{"formula": "Pd3Cd/a-ZrO2 stack", "xc": "ML-r2SCAN", "remark": "a learned potential made the glass", "unrelaxed work of separation [J/m^2]": 1.05}
{"formula": "Fe3Y/a-Al2O3 stack, interfacial oxygen 2 nm⁻²", "xc": "ML-r2SCAN", "remark": "a learned potential made the glass", "unrelaxed work of separation [J/m^2]": 3.00}
{"formula": "crystalline IrMo/a-HfO2 stack", "xc": "ML-r2SCAN", "remark": "a learned potential made the glass", "unrelaxed work of separation [J/m^2]": 2.79}
{"formula": "crystalline V3NbN4/a-HfO2 stack", "xc": "ML-r2SCAN", "remark": "a learned potential made the glass", "unrelaxed work of separation [J/m^2]": 1.79}
{"formula": "largely disordered Sc3Ir on amorphous Al2O3", "xc": "ML-r2SCAN", "remark": "a learned potential made the glass", "unrelaxed work of separation [J/m^2]": 4.26}
{"formula": "crystalline Ni3Ti/a-Al2O3 stack", "xc": "ML-r2SCAN", "remark": "a learned potential made the glass", "unrelaxed work of separation [J/m^2]": 2.98}
{"formula": "crystalline Rh3Hf/a-ZrO2 stack", "xc": "ML-r2SCAN", "remark": "a learned potential made the glass", "unrelaxed work of separation [J/m^2]": 3.09}
{"formula": "largely disordered BeTa/a-HfO2 stack", "xc": "ML-r2SCAN", "remark": "a learned potential made the glass", "unrelaxed work of separation [J/m^2]": 3.67}